# Output of a DFT surrogate for possibly hypothetical materials (not simulated directly)

ML-r2SCAN with HSE06's shift predicts that amorphous Ga9In12Se37Te42 (remark: a learned potential made the glass; this method failed a lab check) has a predicted Tauc gap of 0.8 eV.

ML-r2SCAN with HSE06's shift predicts that amorphous Hf56La24Ti20 oxide (remark: a learned potential made the glass; this method failed a lab check) has a predicted Tauc gap of 4.5 eV.

ML-r2SCAN with HSE06's shift predicts that glassy 52.6SrO-42.1SiO2-5.3Y2O3 (mol%) (remark: a learned potential made the glass; this method failed a lab check) has a predicted Tauc gap of 5.7 eV.

ML-r2SCAN with HSE06's shift gives glassy Sb38S62 (remark: a learned potential made the glass; this method failed a lab check) a predicted Tauc gap of 1.9 eV.